{"formula": "Cu3Ti8S16", "sg": "C2/m", "xc": "ML-r2SCAN", "E_f [eV atom⁻¹]": -1.36}